Estimates from a network trained on simulations for real and hypothetical materials (not first-principles results)

Q: What does ML-r²SCAN give for a dilute Ag impurity in Cu?
A: The heat of solution from its element is 0.61 eV.

Q: What does ML-r2SCAN+rVV10 give for a-HfO2–B2O3–ZrO2 (50.6 mol% HfO2, 17.6 mol% B2O3, 31.8 mol% ZrO2) (remark: a learned potential made the glass)?
A: The density is 6.53 g/cm³.

Q: What does ML-r2SCAN+rVV10 with HSE06 band edges give for Y2SiO5(10-1) contacted by FeNi(001) (remark: this method failed a lab check)?
A: The electron barrier is 2.02 eV.

Q: What does ML-r²SCAN give for a neutral Os vacancy in PaOsSb3 (space group Pbcm) (Os-rich)?
A: The formation energy is 0.92 eV.

Q: What does ML-r2SCAN+rVV10, averaged at 300 K give for ScTi3InO9 (space group P-1, triclinic)?
A: The mean hole mass is 3.23 mₑ.

Task: estimate the ML-r2SCAN+rVV10 result for SrV2O6(100) with a MgSc2S4(110) overlayer (remark: this method failed a lab check).
Answer: work of separation 0.56 J/m²

Q: What does ML-HSE give for NiI2 (space group R-3m, rhombohedral)?
A: The electronic permittivity is 5.47.

Q: What does ML-r2SCAN+rVV10 give for Im-3m Ta(110) on Fm-3m ScN(100) (remark: this method failed a lab check)?
A: The work of separation is 2.45 J/m².

Q: What does ML-r²SCAN give for the a-HfO2/crystalline InW interface, interfacial oxygen 2 nm⁻² (remark: a learned potential made the glass)?
A: The unrelaxed work of separation is 1.93 J/m².

Task: estimate the ML-r²SCAN result for SnCr2S4 (space group C2/m, monoclinic) (remark: without LO-TO splitting).
Answer: highest zone-center phonon 347 cm-1

Q: What does ML-r2SCAN with HSE06's shift give for a-Sn3Sb9Se88 (at.%) (remark: a learned potential made the glass; this method failed a lab check)?
A: The estimated Tauc gap is 1.29 eV.

Task: estimate the ML-HSE06+SOC result for the InGaAs (In fraction 0.6875)/MgSe heterojunction on a (001) ZnS0.5Se0.5 substrate (remark: this method failed a lab check).
Answer: electron barrier from the first layer into the second 0.75 eV